Estimated by a model fitted to DFT

crystal & theory & remark & result \\
\hline
hexagonal palladium silicide (101̄0) on top of cubic rubidium calcium fluoride (110) & ML-estimated r²SCAN+rVV10 & this method failed a lab check: work of separation & work of separation (WoS) 0.74 J/m2 \\
cubic SrTl(110) on top of cubic TaIr₃(110) & ML-estimated r²SCAN+rVV10 & - & work of separation (WoS) 3.39 J/m2 \\
hexagonal magnesium(101̄1) on top of cubic Mo₃Ga(100) & ML-estimated r²SCAN+rVV10 & - & work of separation (WoS) 2.59 J/m2 \\
cubic zirconium dodecaboride (100) on top of tetragonal TiGa₃(001) & ML-estimated r²SCAN+rVV10 & - & work of separation (WoS) 3.82 J/m2 \\
I4/mmm Mn2Au(103) on P6/mmm NbAu2(11-20) & ML-estimated r²SCAN+rVV10 & - & work of separation (WoS) 3.33 J/m2 \\
Pm-3n V3Si(100) on Pm-3m TbMg(100) & ML-estimated r²SCAN+rVV10 & - & work of separation (WoS) 2.97 J/m2 \\
hexagonal YGa₂(112̄0) on top of cubic niobium(110) & ML-estimated r²SCAN+rVV10 & - & work of separation (WoS) 3.08 J/m2 \\
hexagonal Ta₅N₆(0001) on top of hexagonal tungsten diboride (0001) & ML-estimated r²SCAN+rVV10 & - & work of separation (WoS) 3.51 J/m2 \\
hexagonal Pt₂Ge(101̄0) on top of cubic trinickel silicide (100) & ML-estimated r²SCAN+rVV10 & - & work of separation (WoS) 4.45 J/m2 \\
hexagonal LiPd(0001) on top of tetragonal zinc diphosphide (001) & ML-estimated r²SCAN+rVV10 & this method failed a lab check: work of separation & work of separation (WoS) 1.64 J/m2 \\
Fm-3m Pd(111) on Cmcm Fe3Al2Si4(021) & ML-estimated r²SCAN+rVV10 & - & work of separation (WoS) 4.48 J/m2 \\
R-3m Y2C(0001) on Cmcm NiB(111) & ML-estimated r²SCAN+rVV10 & - & work of separation (WoS) 3.45 J/m2 \\
I4/mmm La2BiO2(101) on P63/mmc Os(10-11) & ML-estimated r²SCAN+rVV10 & - & work of separation (WoS) 2.44 J/m2 \\
orthorhombic dinickel silicide (101) on top of cubic zinc chromite (110) & ML-estimated r²SCAN+rVV10 & this method failed a lab check: work of separation & work of separation (WoS) 1.89 J/m2 \\
orthorhombic Sr₂PdO₃(001) on top of tetragonal magnesium germanium phosphide (110) & ML-estimated r²SCAN+rVV10 & - & work of separation (WoS) 0.73 J/m2 \\
cubic holmium monosulfide (100) on top of orthorhombic Pd₇Se₄(010) & ML-estimated r²SCAN+rVV10 & - & work of separation (WoS) 1.97 J/m2 \\
P-3m1 SnSe2(0001) on R-3m RbErO2(0001) & ML-estimated r²SCAN+rVV10 & - & work of separation (WoS) 0.4 J/m2 \\
hexagonal tantalum diboride (101̄2) on top of hexagonal LaCu₂(0001) & ML-estimated r²SCAN+rVV10 & - & work of separation (WoS) 3.47 J/m2 \\
tetragonal niobium arsenide (101) on top of cubic gallium nitride (110) & ML-estimated r²SCAN+rVV10 & this method failed a lab check: work of separation & work of separation (WoS) 1.76 J/m2 \\
Fm-3m BaF2(110) on Fd-3m ZnGa2O4(100) & ML-estimated r²SCAN+rVV10 & - & work of separation (WoS) 0.98 J/m2 \\
Pm-3m PrMg(110) on P6/mmm AlB2(0001) & ML-estimated r²SCAN+rVV10 & - & work of separation (WoS) 3.21 J/m2 \\
cubic palladium diarsenide (111) on top of trigonal Ag₂BaS₂(0001) & ML-estimated r²SCAN+rVV10 & this method failed a lab check: work of separation & work of separation (WoS) 1.19 J/m2 \\
cubic aluminum(100) on top of cubic holmium monotelluride (100) & ML-estimated r²SCAN+rVV10 & - & work of separation (WoS) 1.2 J/m2 \\
I4/mmm NbGa3(112) on Fm-3m ScB12(110) & ML-estimated r²SCAN+rVV10 & - & work of separation (WoS) 3.15 J/m2 \\
orthorhombic titanium digermanide (010) on top of cubic potassium chloride (100) & ML-estimated r²SCAN+rVV10 & this method failed a lab check: work of separation & work of separation (WoS) 0.31 J/m2 \\
cubic indium phosphide (111)A on top of hexagonal manganese telluride (0001) & ML-estimated r²SCAN+rVV10 & - & work of separation (WoS) 1.28 J/m2 \\
cubic lanthanum(110) on top of orthorhombic FeAl₆(100) & ML-estimated r²SCAN+rVV10 & - & work of separation (WoS) 2.61 J/m2 \\
AgMg(110)/tungsten monoboride (112) & ML-estimated r²SCAN+rVV10 & this method has passed no lab check, and failed one on pairs that react & interfacial cleavage energy 2.46 J/m2 \\
Fm-3m Pt(100) on R-3m BaSiF6(10-10) & ML-estimated r²SCAN+rVV10 & this method failed a lab check: work of separation & work of separation (WoS) 0.3 J/m2 \\
hexagonal carbon(0001) on top of hexagonal Ti₂AlC(0001) & ML-estimated r²SCAN+rVV10 & - & work of separation (WoS) 2.7 J/m2 \\
tetragonal CoPt(100) on top of orthorhombic YCuS₂(100) & ML-estimated r²SCAN+rVV10 & this method failed a lab check: work of separation & work of separation (WoS) 1.53 J/m2 \\
titanium(0001)/TaN-terminated ditantalum nitride (101̄1) & ML-estimated r²SCAN+rVV10 & this method has passed no lab check, and failed one on pairs that react & interfacial cleavage energy 4.56 J/m2 \\